{"compound": "Zn (10-10)/ML WSi2N4 contact", "method": "ML-r²SCAN+rVV10", "ideal work of separation (unrelaxed) [J/m2]": 0.35}
{"compound": "RuAl (110)/α-cristobalite-structured SiO2 (111) interface", "method": "ML-r²SCAN+rVV10 with HSE06 band edges", "n-type Schottky barrier [eV]": 4.49}
{"compound": "Cd (0001)/LaGaO3 (010) interface", "method": "ML-r²SCAN+rVV10 with HSE06 band edges", "n-type Schottky barrier [eV]": 2.43}
{"compound": "In4Ga2GeTe10Se2 (01-15)", "space_group": "R3, No. 146", "system": "from the bulk band edges", "method": "ML-r²SCAN+rVV10", "ionisation energy [eV]": 5.61}
{"compound": "Ti3Mo (112)", "space_group": "Immm, No. 71", "method": "ML-r2SCAN", "workfunction [eV]": 4.42}
{"compound": "β-AlIn0.25Ga0.75O3/β-Al0.25In0.25Ga1.5O3 on β-AlGaO3(010)", "method": "an ML model of a dielectric-dependent hybrid + SOC", "remark": "this method failed a lab check", "valence band offset (first layer relative to the second layer) [eV]": -0.10}
{"compound": "Zn (0001)/C-terminated Ti3AlC (001) interface", "method": "ML-r²SCAN+rVV10", "remark": "this method failed a lab check", "interfacial cleavage energy [J/m2]": 2.06}
{"compound": "BiN", "space_group": "F-43m, No. 216", "system": "substitutional carbon impurity at the nitrogen site", "method": "ML-HSE06", "remark": "further charges may be stable", "charge-state transition level (+/0) referenced to the VBM [eV]": 0.45}
{"compound": "Sr3SbO", "space_group": "Pmmm, No. 47", "method": "ML-r²SCAN+rVV10", "bulk elastic modulus [GPa]": 46.7}
{"compound": "Mg2RhGa3 (101)", "space_group": "C2/c, No. 15", "method": "ML-r2SCAN", "workfunction [eV]": 3.98}
{"compound": "ordered CdTe0.75S0.25", "space_group": "Pmm2, No. 25", "method": "ML-r2SCAN", "high-frequency dielectric constant ε_∞ (r2SCAN)": 7.14}
{"compound": "NiBi2–InGaAs2 (110) interface", "method": "ML-r2SCAN", "interfacial energy [J/m2]": 0.46}
{"compound": "AlGaAs2 channel with an amorphous Al0.5B0.5O1.09N0.27 dielectric", "method": "ML-r²SCAN with hybrid band edges", "remark": "a learned potential made the glass; this method failed a lab check", "conduction band offset (insulator relative to the semiconductor) [eV]": 2.13}
{"compound": "Hg3NiFe", "space_group": "Pm-3m, No. 221", "method": "ML-r2SCAN", "α_V/3 at 300 K [ppm/°C]": 20.7}
{"compound": "AgZn on ZnSe(110)", "method": "ML-r²SCAN with HSE06 band edges", "remark": "this method failed a lab check", "n-type Schottky barrier [eV]": 1.00}
{"compound": "Na5Al6C2N4 (0001)", "space_group": "P-3, No. 147", "method": "ML-r²SCAN+rVV10", "workfunction [eV]": 3.13}
{"compound": "Ca5Zn3Sn2O10 (100)", "space_group": "P-43n, No. 218", "system": "from the bulk band edges", "method": "ML-HSE06", "ionisation energy [eV]": 4.40}
{"compound": "ZnSnO3", "space_group": "R3c", "system": "N on Sn's site", "method": "ML-HSE06", "remark": "further charges may be stable", "charge-state transition level (+/0) referenced to the VBM [eV]": 1.78}
{"compound": "RbAgHfSe3 (10-1)", "space_group": "P21/m, No. 11", "method": "ML-r²SCAN+rVV10", "surface formation energy [J/m2]": 0.41}
{"compound": "germanium-arsenic-antimony-tellurium glass (33 at.% Ge, 5 at.% As, 17 at.% Sb and 45 at.% Te)", "method": "ML-r2SCAN", "remark": "a learned potential made the glass", "zero-frequency dielectric constant": 35.8}
{"compound": "SrAl2", "space_group": "Fd-3m, No. 227", "method": "ML-r2SCAN", "room-temperature resistivity [μΩ·cm]": 17.2}
{"compound": "VPd3–Si (111) interface", "method": "ML-r2SCAN", "interfacial energy [J/m2]": -0.98}
{"compound": "CaCu2(BO3)2", "space_group": "I-42m, No. 121", "method": "ML-r²SCAN and HSE06", "optical dielectric constant": 3.04}
{"compound": "Y2Sc2C3", "space_group": "P-6", "system": "(10-10) surface", "method": "ML-RPBE", "RPBE ΔE_ads(*N) [eV]": -1.72}
{"compound": "I-42m Cu2CdSnS4(001) on P-3m1 MgBe2N2(0001)", "method": "ML-r²SCAN+rVV10", "remark": "this method failed a lab check", "work of separation (WoS) [J/m2]": 0.56}
{"compound": "Sc2PtGa3 (10-10)", "space_group": "P63/mmc, No. 194", "method": "ML-r2SCAN", "workfunction [eV]": 3.63}
{"compound": "Y2Nb3Si4", "space_group": "P21/c, No. 14", "method": "ML-r2SCAN", "E_f [eV atom⁻¹]": -0.83}
{"compound": "CaMgIn8N10", "space_group": "P3m1, No. 156", "system": "neutral magnesium monovacancy, Mg-rich", "method": "ML-r2SCAN", "energy of formation [eV]": 5.94}
{"compound": "BaSn", "space_group": "Cmcm, No. 63", "system": "neutral tin monovacancy, Sn-rich", "method": "ML-r2SCAN", "energy of formation [eV]": 1.93}
{"compound": "Sc9Co5Ni4Sn9Ge2", "space_group": "P1", "method": "ML-r2SCAN", "estimated E_g [eV]": 0.00}
{"compound": "Zr4Se2N", "space_group": "Fd-3m, No. 227", "method": "ML-r2SCAN", "shear modulus [GPa]": 60}
{"compound": "SrEr2Cu3P2O11 (100)", "space_group": "P21/c, No. 14", "system": "from the bulk band edges", "method": "ML-HSE06", "remark": "4f levels left out", "ionisation energy [eV]": 5.80}